Surrogate-model predictions

ScB2(0001)/CaHCl(001) interface
functional: ML-estimated r2SCAN+rVV10
remark: this method failed a lab check: work of separation
ideal work of separation (W_sep): 0.59 J/m²

Pt(110)/Ni2In3(0001) interface
functional: ML-estimated r2SCAN+rVV10
ideal work of separation (W_sep): 3.99 J/m²

Sr2Ta2O7(010)/Si(110) interface
functional: ML-estimated r2SCAN+rVV10
ideal work of separation (W_sep): 1.14 J/m²

Cu2SnTe3(010)/RuSb2(010) interface
functional: ML-estimated r2SCAN+rVV10
remark: this method failed a lab check: work of separation
ideal work of separation (W_sep): 1.12 J/m²

P21/c Pd7Se2(001) on P63/mmc NiSb(10-11)
functional: ML-estimated r2SCAN+rVV10
ideal work of separation (W_sep): 2.52 J/m²

P-3m1 HfTe2(0001) on P42/mnm NiF2(110)
functional: ML-estimated r2SCAN+rVV10
remark: this method failed a lab check: work of separation
ideal work of separation (W_sep): 0.33 J/m²

Pbcn W2C(101) on P63/mcm Hf5Ge3(0001)
functional: ML-estimated r2SCAN+rVV10
ideal work of separation (W_sep): 4.57 J/m²

Pt(100)/NdMg2(110) interface
functional: ML-estimated r2SCAN+rVV10
ideal work of separation (W_sep): 4.55 J/m²